According to ML-HSE06 hybrid DFT, AgTi4N3 (P63/mmc) has a predicted band gap E_g of 0.00 eV. At the ML-r2SCAN meta-GGA level, ReTc on amorphous HfO2 (remark: a learned potential made the glass) shows an unrelaxed work of separation of 2.66 J/m2.